{"formula": "CdHg2Se2S5", "sg": "#7", "xc": "ML-r²SCAN and r²SCAN+rVV10", "static dielectric constant": 14}